Properties predicted by machine learning for known or invented materials (not first-principles results)

With ML-DFT (r2SCAN), we obtain for Nb5Ge4 (I4/m) a room-temperature resistivity of 65 micro-ohm cm. Calculations on a neutral V_As center in As2O3 (C2/m) (in the arsenic-rich limit) with ML-r²SCAN+rVV10 yield a formation energy E_f of 3.92 eV.